Estimates, from a fitted model

compound | ML-estimated band gap [eV]
CsLaTe₂ (cesium lanthanum telluride) 2.6
CsCd₄Al₀.₀₅Ga₄.₉₅Te₁₂ 1.7
Mg9SiGe3O5 1.8
KAsS₂ 2.2
RbY₃S₅ (rubidium yttrium sulfide) 2.7
LiIn₃S₅ (lithium indium sulfide) 2.4
InCuTe₆P₂ 0.8
LaRbS4Si 3.9
YbSeBr (Pnma) 2.2
NaSrS₄Ta 2.7
BrCs0.6K0.4 6.8
Cu₃Sn₀.₃Sb₀.₇S₄ 0.9
NaSm(PTe3)2 1.1
La(CuSe)₃ 1.1
Co₂RhTa₄Se₁₂ (cobalt rhodium tantalum selenide) 0.36
SrAlPSe 2.4